Formula, Method, Remark, Predicted Tauc band gap [eV]
amorphous Cu88Zr6Al6 oxide, ML-r²SCAN with HSE06's shift, a learned potential made the glass; this method failed a lab check, 3.32
amorphous Al28.9Si11.2O47.9N12, ML-r²SCAN with HSE06's shift, a learned potential made the glass; this method failed a lab check, 5.31
"amorphous indium-antimony-tellurium-selenium (13 at.% In, 15 at.% Sb, 36 at.% Te and 36 at.% Se)", ML-r²SCAN with HSE06's shift, a learned potential made the glass; this method failed a lab check, 0.85
amorphous Si66Zr19Mg15 oxynitride with 22% N, ML-r²SCAN with HSE06's shift, a learned potential made the glass; this method failed a lab check, 4.40